# Properties predicted by machine learning for real and hypothetical materials

InPt₃O₆ in No. 65
functional: ML-r²SCAN
phonon-limited resistivity at 300 K: 18.8 μΩ cm